Estimated by a model fitted to DFT

* monoclinic ZrO2, O on the Zr site next to a Fe_i interstitial: surrogate HSE06 reaction energy gain for O_Zr(-2) + Fe_i(0) → O_Zr–Fe_i(-2) 2.42 eV
* zinc-blende ZnTe, Be_Zn-Cu_i complex: ML-estimated HSE06 binding energy for all-neutral constituents 0.18 eV